# Output of a DFT surrogate for real and hypothetical materials (not simulated directly)

Compound	Symmetry	System	Method	Remark	Result
α-W(100) deposited on tetragonal GeO$_{2}$(100)	-	-	ML-r²SCAN+rVV10 with HSE06 band edges	this method failed a lab check	Schottky barrier Φ$_{n}$ 0.1 eV
palladium containing dissolved germanium at 600 kelvin	-	-	ML-r²SCAN	-	ΔG$_{seg}$ (bulk → GB) -0.6 eV
I4/mmm Ba2PbO4(001) on P-3m1 Sm2O2S(0001)	-	-	ML-r²SCAN+rVV10	this method failed a lab check	W$_{sep}$ 0.9 J/m²
(HfO$_{2}$)$_{0.582}$(SiO$_{2}$)$_{0.233}$(TiO$_{2}$)$_{0.127}$(Al$_{2}$O$_{3}$)$_{0.058}$ glass	-	-	ML-r²SCAN	a learned potential made the glass	ε$_{s}$ 14
orthorhombic Ru$_{2}$HfSr$_{4}$O$_{10}$	Cmcm, #63	(010) facet	an ML model of the study of adsorption in HSE06 (starting from r²SCAN's structures)	-	adsorption energy E$_{ads}$ of CO calculated with the HSE06 hybrid functional -0.9 eV
Zr3Al	Pmmn	Al and Zr on each other's sites, charge: 0	ML-r²SCAN	-	ΔE for site exchange of a nearby atom pair 1.1 eV
monoclinic Ti$_{6}$TeS	Pm, #6	-	ML-r²SCAN	-	average linear thermal expansion coefficient at 300 K 10 ppm/°C
YCu4P3	P4/nmm	-	ML-r²SCAN	-	plasma energy 2.9 eV